Estimated by a model fitted to DFT

| formula | symmetry | case | method | remark | result |
|---|---|---|---|---|---|
| quartz-type GeO2 | - | complex of a Hf_Ge substitution and Te substituting for O | ML-estimated HSE06 | - | energy gain upon Hf_Ge(0) + Te_O(+2) → Hf_Ge–Te_O(+2) 0.99 eV |
| bixbyite Sc2O3 | - | first-neighbour pair formed by an extra C atom between lattice sites and P on the O sublattice | ML-predicted HSE06 | shallow levels aren't counted | E(+1/-1) − E_VBM 3.68 eV |
| h-BN | P63/mmc | interstitial carbon next to a sodium atom at an interstitial site | ML-estimated HSE06 | - | binding energy (positive if they attract) (C_i(-1) + Na_i(+1) → C_i–Na_i(0)) 2.47 eV |
| ZnTe | F-43m | interstitial H atoms with charge +1, zinc-blende | surrogate r2SCAN | - | migration barrier 0.46 eV |